## BaCaNi$_{4}$P$_{8}$ (space group Fddd)
ML-r2SCAN meta-GGA results
phonon-limited resistivity at 300 K: 53 μΩ cm

## La$_{2}$Ag (space group I4/mmm)
ML-r2SCAN meta-GGA results
phonon-limited resistivity at 300 K: 52 μΩ cm

## Ga6Mo4W8N3 (space group Pmma)
ML-r2SCAN meta-GGA results
phonon-limited resistivity at 300 K: 37 μΩ cm

## Pd2BiAl (space group Fm-3m)
ML-PBEsol + spin-orbit coupling results
phonon-limited resistivity at 300 K: 27 μΩ cm

## MgIn$_{3}$Sn$_{2}$ (space group Cmmm)
ML-r2SCAN meta-GGA results
phonon-limited resistivity at 300 K: 18 μΩ cm

## In3Te2Se2 (space group C2/m)
ML-r2SCAN meta-GGA results
phonon-limited resistivity at 300 K: 59 μΩ cm

## Te$_{3}$Ni$_{4}$ (space group R$\bar{3}$)
ML-DFT (PBEsol) results
phonon-limited resistivity at 300 K: 36 μΩ cm

## LaHg$_{2}$Ga$_{3}$ (space group P3$_{1}$)
ML-r2SCAN meta-GGA results
phonon-limited resistivity at 300 K: 65 μΩ cm

## Li$_{2}$Cd$_{5}$In$_{5}$Ir$_{7}$Pt (space group Im$\bar{3}$)
ML-r2SCAN meta-GGA results
phonon-limited resistivity at 300 K: 20 μΩ cm

## VWTc2 (space group Fm-3m)
ML-r2SCAN meta-GGA results
phonon-limited resistivity at 300 K: 13 μΩ cm

## monoclinic Rh₅Fe₅LuBa (space group No. 10)
ML-r2SCAN meta-GGA results
phonon-limited resistivity at 300 K: 33 μΩ cm

## BaZr$_{6}$Cu$_{2}$Sn$_{2}$P$_{5}$ (space group P2$_{1}$/m)
ML-DFT (PBEsol) results
phonon-limited resistivity at 300 K: 51 μΩ cm

## ScTi2Mn (space group I4/mmm)
ML-r2SCAN meta-GGA results
phonon-limited resistivity at 300 K: 76 μΩ cm

## TbRhSn (space group P-62m)
ML-r2SCAN meta-GGA results
phonon-limited resistivity at 300 K: 64 μΩ cm

## Ni$_{3}$Cu$_{2}$Al (space group P$\bar{3}$m1)
ML-DFT (PBEsol) results
phonon-limited resistivity at 300 K: 5 μΩ cm

## La$_{12}$Cr$_{5}$Sb$_{4}$Te$_{7}$S$_{9}$ (space group R$\bar{3}$m)
ML-PBEsol + spin-orbit coupling results
phonon-limited resistivity at 300 K: 148 μΩ cm

## LaRh$_{2}$B$_{2}$C (space group I4/mmm)
ML-r2SCAN meta-GGA results
phonon-limited resistivity at 300 K: 14 μΩ cm

## Ag$_{2}$BAl$_{3}$ (space group R$\bar{3}$m)
ML-r2SCAN meta-GGA results
phonon-limited resistivity at 300 K: 12 μΩ cm

## TiCr$_{5}$W$_{8}$ (space group P$\bar{4}$m2)
ML-r2SCAN meta-GGA results
phonon-limited resistivity at 300 K: 14 μΩ cm

## CuPdTe2 (space group P-3m1)
ML-r2SCAN meta-GGA results
phonon-limited resistivity at 300 K: 20 μΩ cm

## CaCu2P2 (space group P4/nmm)
ML-r2SCAN meta-GGA results
phonon-limited resistivity at 300 K: 21 μΩ cm

## Hf2Zr7InC8Sb (space group P-6m2)
ML-DFT (PBEsol) results
phonon-limited resistivity at 300 K: 22 μΩ cm

## Ni$_{2}$RhP$_{2}$ (space group Cmcm)
ML-DFT (PBEsol) results
phonon-limited resistivity at 300 K: 27 μΩ cm

## TiReB$_{2}$ (space group Amm2)
ML-r2SCAN meta-GGA results
phonon-limited resistivity at 300 K: 20 μΩ cm